Surrogate-model predictions for materials that may not exist (not calculations)

[ML-r²SCAN] TiGa3 on AlN(0001): interface energy = 1.79 J/m²
[ML-r²SCAN] Ti2Ga3 on 4H-SiC(0001): interface energy = 1.63 J/m²
[ML-r²SCAN] ScIr2 in contact with ZnSe(001): interface energy = 0.17 J/m²
[ML-r²SCAN] NbIr3 in contact with GaAs(001): interface energy = 1.25 J/m²
[ML-r²SCAN] ScAg in contact with H-terminated diamond(001): interface energy = 1.14 J/m²
[ML-r²SCAN] PtAl2 in contact with Ge(111): interface energy = 0.80 J/m²
[ML-r²SCAN] PtTe in contact with Ga2AsP(001): interface energy = 0.58 J/m²
[ML-r²SCAN] ZrC in contact with InGaP2(001): interface energy = 0.03 J/m²
[ML-r²SCAN] IrO2 in contact with c-BN(001): interface energy = -1.76 J/m²
[ML-r²SCAN] Rh2Sb in contact with InAlAs2(001): interface energy = 0.57 J/m²
[ML-r²SCAN] ErH2 on CdZnTe2(001): interface energy = -0.21 J/m²
[ML-r²SCAN] ScB12 in contact with InGaP2(001): interface energy = 1.26 J/m²
[ML-r²SCAN] CrSi on GaP(110): interface energy = 1.67 J/m²
[ML-r²SCAN] Ta3Au in contact with α-Ga2O3(11-20): interface energy = -2.38 J/m²
[ML-r²SCAN] ZrBi in contact with AlP(001): interface energy = 0.53 J/m²
[ML-r²SCAN] Ti3Pt5 in contact with CdS(000-1): interface energy = 0.67 J/m²